This document contains no calculations or measurements, only machine-learned estimates of what each named method would give. Some random noise has been added.

With the ML-HSE06 functional, the neutral complex binding energy for a vacancy left by a missing O atom with the Fe_Zn substitutional defect as its nearest neighbour in ZnO works out to 0.8 eV.
In this work, the defect binding energy (pair and separate parts all uncharged, positive means bound) for the Te-on-O substitution and an interstitial Al atom on neighbouring sites in quartz-type GeO2 at the ML-HSE06 level is -0.88 eV.
[ML-HSE06] The pair binding strength (energy by which the neutral pair lies below its separate neutral constituents) for the Li_Cu substitutional defect adjacent to Bi substituting for O in cuprite Cu2O is -0.4 eV.
For the binding energy (drop in energy from two distant neutral defects to one neutral pair) for a single Ag interstitial and the Nb interstitial side by side in zinc-blende GaAs, the ML-HSE06 value is 0.35 eV.
